# Properties predicted by machine learning for known or invented materials (not calculations)

- Pt3Sn(111) on TiO2(001) (anatase structure): ML-r²SCAN+rVV10 with HSE06 band edges electron barrier height 0.51 eV
- Cu3Au(111) on ZnF2(100) (rutile structure): ML-r²SCAN+rVV10 with HSE06 band edges electron barrier height 1.51 eV
- NiAl(110) on Y2O3(110) (bixbyite structure): ML-r²SCAN+rVV10 with HSE06 band edges electron barrier height 2.09 eV
- Pt(111)/Y2Si2O7(111) (thortveitite type) interface: ML-r²SCAN+rVV10 with HSE06 band edges electron barrier height 3.35 eV
- K(110) on MgO(001) (rock salt structure): ML-r²SCAN+rVV10 with HSE06 band edges electron barrier height 2.43 eV
- Ni(111)/Sc2Si2O7(110) (thortveitite type) interface: ML-r²SCAN+rVV10 with HSE06 band edges electron barrier height 2.07 eV
- Au(001) on Li2O(110) (antifluorite structure): ML-r²SCAN+rVV10 with HSE06 band edges electron barrier height 4.20 eV
- NiAl(110)/TiO2(101) (rutile structure) interface: ML-r²SCAN+rVV10 with HSE06 band edges electron barrier height 0.39 eV
- Be(0001) on HfGeO4(001) (scheelite structure): ML-r²SCAN+rVV10 with HSE06 band edges electron barrier height 1.72 eV
- Cu(001) on NaTaO3(001) (orthorhombic perovskite structure): ML-r²SCAN+rVV10 with HSE06 band edges electron barrier height 0.19 eV
- Ga(010)/LiTaO3(11−20) (lithium niobate type) interface: ML-r²SCAN+rVV10 with HSE06 band edges electron barrier height 1.05 eV
- Bi(0001)/GaN(10−10) (wurtzite type) interface: ML-r²SCAN+rVV10 with HSE06 band edges electron barrier height 1.37 eV
- Pt3Sn(111)/YAlO3(100) (orthorhombic perovskite type) interface: ML-r²SCAN+rVV10 with HSE06 band edges electron barrier height 3.87 eV
- Bi(0001)/Sc2Si2O7(110) (thortveitite type) interface: ML-r²SCAN+rVV10 with HSE06 band edges electron barrier height 2.08 eV
- Ni(001)/LaOBr(001) (matlockite type) interface: ML-r²SCAN+rVV10 with HSE06 band edges electron barrier height 1.42 eV
- Ni(111)/CaMoO4(001) (scheelite type) interface: ML-r²SCAN+rVV10 with HSE06 band edges electron barrier height 0.72 eV